Machine-learning estimates, not calculations

With estimated r2SCAN+rVV10, we obtain for the Al(001)–PtCoO2(01−12) interface (remark: this method has passed no lab check, and failed one on pairs that react) a work of interfacial separation per unit area of 2.95 J/m^2.
Calculations on YB6(110)/Sr2Nb2O7(010) with estimated r2SCAN+rVV10 (remark: this method failed a lab check: work of separation) yield an interface separation energy of 1.96 J/m^2.
Calculations on Cr3Si(100)/VRh3(111) with estimated r2SCAN+rVV10 yield an interface separation energy of 5.01 J/m^2.
With estimated r2SCAN+rVV10, we obtain for TiW(100) [bcc (100)]/YB6(110) an interface separation energy of 4.76 J/m^2.
With estimated r2SCAN+rVV10, we obtain for Ta3B2(100)/SiO2(110) [I-42d] (remark: this method failed a lab check: work of separation) an interface separation energy of 2.3 J/m^2.
With estimated r2SCAN+rVV10, we obtain for PbSe(111)/MgGeO3(11-1) an interface separation energy of 0.96 J/m^2.
Calculations on Ti2C(110)/ZnSnF6(01-12) with estimated r2SCAN+rVV10 (remark: this method failed a lab check: work of separation) yield an interface separation energy of 3.82 J/m^2.
Calculations on ThRh3(100)/MoSe2(0001) with estimated r2SCAN+rVV10 (remark: this method failed a lab check: work of separation) yield an interface separation energy of 1.68 J/m^2.
Calculations on Mo3Ge(100)/MgS(100) with estimated r2SCAN+rVV10 (remark: this method failed a lab check: work of separation) yield an interface separation energy of 1.15 J/m^2.
With estimated r2SCAN+rVV10, we obtain for Fm-3m Co2MnSi(110) on P42/mnm ZnF2(110) (remark: this method failed a lab check: work of separation) an interface separation energy of 0.75 J/m^2.
With estimated r2SCAN+rVV10, we obtain for Fe(111)/NbGe2(10-10) an interface separation energy of 3.83 J/m^2.
With estimated r2SCAN+rVV10, we obtain for YSi(001)/Tb(0001) an interface separation energy of 2.29 J/m^2.
Calculations on Pm-3m VRh3(111) on R-3m Ge4As2Te7(0001) with estimated r2SCAN+rVV10 (remark: this method failed a lab check: work of separation) yield an interface separation energy of 2.04 J/m^2.
With estimated r2SCAN+rVV10, we obtain for Pnma LaCrO3(001) on Fm-3m Li2O(111) an interface separation energy of 0.78 J/m^2.
With estimated r2SCAN+rVV10, we obtain for ThRh3(111)/CuAl2(110) an interface separation energy of 3.79 J/m^2.
With estimated r2SCAN+rVV10, we obtain for cubic C(110)/Ca2Ta2O7(100) an interface separation energy of 1.13 J/m^2.